# Surrogate-model predictions for materials that may not exist (not first-principles results)

1. Ag5 As2 Fe3 S10 in P1: ML-r2SCAN+U, with HSE06's ε∞ static dielectric constant 11.7
2. B6 Nb5 in I4/mmm: ML-r2SCAN meta-GGA mean linear CTE at 300 K 5.2 10⁻⁶/K
3. Al1 Au5 Hf1 in I-4m2: ML-r2SCAN meta-GGA plasma frequency ωp 4.16 eV
4. Br2 C1 Sc2 in P-3m1: ML-r2SCAN+rVV10 valence-band hole effective mass 1.10 m_e